Surrogate-model predictions

{"compound": "cubic Nb₃Pt(111)/cubic TiC(100) interface", "method": "ML-r²SCAN+rVV10", "work of separation per unit area [J m-2]": 3.3}
{"compound": "Re(0001) on Ta3N5(011) (pseudobrookite structure)", "method": "ML-r²SCAN+rVV10", "remark": "this method failed its lab check", "interface separation energy [J m-2]": 2.1}
{"compound": "Td-TaIrTe₄(001)/monoclinic Nb₆C₅(11-1) interface", "method": "ML-r²SCAN+rVV10", "work of separation per unit area [J m-2]": 1.5}
{"compound": "C2/m CoGe(001) on R-3m CuInO2(11-20)", "method": "ML-r²SCAN+rVV10", "remark": "this method failed a lab check: work of separation", "work of separation per unit area [J m-2]": 1.9}
{"compound": "orthorhombic ScGe₂(010)/cubic NbC(100) interface", "method": "ML-r²SCAN+rVV10", "work of separation per unit area [J m-2]": 1.9}
{"compound": "Im-3m V(110) on I-4m2 KGa3(112)", "method": "ML-r²SCAN+rVV10", "remark": "this method failed a lab check: work of separation", "work of separation per unit area [J m-2]": 2.7}
{"compound": "Pd(001) on GeO2(0001) (quartz structure)", "method": "ML-r²SCAN+rVV10", "remark": "this method failed a lab check: a work of adhesion's change between two substrates", "interface separation energy [J m-2]": 0.5}
{"compound": "Re(0001) on antifluorite-type Li₂O(111)", "method": "ML-r²SCAN+rVV10", "remark": "this method failed a lab check: a work of adhesion's change between two substrates", "interface separation energy [J m-2]": 0.7}
{"compound": "Pm-3n Nb3Sn(110) on P63/mmc Ti3SiC2(0001)", "method": "ML-r²SCAN+rVV10", "work of separation per unit area [J m-2]": 5.1}
{"compound": "cubic ScS(100)/rhombohedral NdAlO₃(01-12) interface", "method": "ML-r²SCAN+rVV10", "remark": "this method failed a lab check: work of separation", "work of separation per unit area [J m-2]": 1.4}
{"compound": "tetragonal TiAl(110)/cubic InP(100) interface", "method": "ML-r²SCAN+rVV10", "remark": "this method failed a lab check: work of separation", "work of separation per unit area [J m-2]": 2.7}
{"compound": "hexagonal Ti₅Si₃(0001)/rhombohedral Sb₂Te₂Se(0001) interface", "method": "ML-r²SCAN+rVV10", "remark": "this method failed a lab check: work of separation", "work of separation per unit area [J m-2]": 2.3}
{"compound": "cubic CoAl(110)/rhombohedral Sb(01-15) interface", "method": "ML-r²SCAN+rVV10", "work of separation per unit area [J m-2]": 1.9}
{"compound": "Fm-3m HoS(100) on Pm-3m PrHg(111)", "method": "ML-r²SCAN+rVV10", "work of separation per unit area [J m-2]": 1.3}
{"compound": "cubic SnTe(110)/rhombohedral KLaS₂(10-14) interface", "method": "ML-r²SCAN+rVV10", "work of separation per unit area [J m-2]": 0.5}
{"compound": "hexagonal WC(10-10)/tetragonal BaTe₃(101) interface", "method": "ML-r²SCAN+rVV10", "remark": "this method failed a lab check: work of separation", "work of separation per unit area [J m-2]": 0.9}